Machine-learning estimates, not calculations

{"formula": "HfO2", "sg": "Pca21", "case": "Cd on Hf's site next to interstitial H", "xc": "surrogate DFT-HSE06", "binding energy (positive if they attract) (between neutral defects) [eV]": 5.06}